Machine-learning estimates, not calculations

monoclinic HfO2, Zr-on-Hf substitution and K at a site normally held by Hf on neighbouring sites by surrogate HSE06 → association energy for K_Hf(-3) + Zr_Hf(0) → K_Hf–Zr_Hf(-3) 0.07 eV
SiC, Mn_Si with a neighbouring V_Si, q = -1, 3C by ML-estimated HSE06 → migration barrier 4.72 eV